Surrogate-model predictions

Calculations on the Y_Hf-V_Hf pair in monoclinic HfO2 with ML-HSE06 yield a binding energy of the complex formed via Y_Hf(-1) + v_Hf(0) → Y_Hf–v_Hf(-1) of 0.32 eV.

With estimated HSE06, we obtain for interstitial Li next to interstitial N in 4H-SiC (remark: shallow levels aren't counted) a +1/0 thermodynamic level (from VBM) of 1.08 eV.

Calculations on the first-neighbour pair formed by a single Na interstitial and one S atom in place of a host Si atom in Si-I with surrogate HSE06 yield a binding energy in the neutral charge state of 0.78 eV.

Calculations on a single O interstitial and C on the O sublattice on neighbouring sites in monoclinic ZrO2 with surrogate HSE06 yield a complex binding energy with E_F at mid-gap of 4.16 eV.

With ML-HSE06, we obtain for O in place of one N atom next to a Fe_i interstitial in wurtzite GaN a pair binding energy for a Fermi level at the conduction band's bottom of 0.14 eV.

With ML-estimated r2SCAN, we obtain for Ta migration by the interstitial mechanism in Al2O3 (C2/m) (θ-phase, charge +2) a migration barrier of 1.6 eV.